At the ML-HSE06 with spin–orbit coupling level, In0.4375Ga0.5625Sb/In0.5625Ga0.4375Sb on GaSb(001) (remark: this method failed a lab check) shows a valence band step from In$_{0.5625}$Ga$_{0.4375}$Sb to In$_{0.4375}$Ga$_{0.5625}$Sb of -0.04 eV.

At the ML-HSE06 with spin–orbit coupling level, GaAs0.4375P0.5625/Al0.75Ga0.25As on In0.25Ga0.75As(001) (remark: this method failed a lab check) shows a valence band step from Al$_{0.75}$Ga$_{0.25}$As to GaAs$_{0.4375}$P$_{0.5625}$ of 0.32 eV.